Estimates for ideal, clean interfaces

Formula	Method	W_sep [J/m2]
orthorhombic MoGe₂(100) deposited on cubic NdCd(100)	ML-predicted r2SCAN+rVV10	3.04
Fm-3m InTe(111) on I4/mmm Gd2BiO2(101)	ML-predicted r2SCAN+rVV10	0.72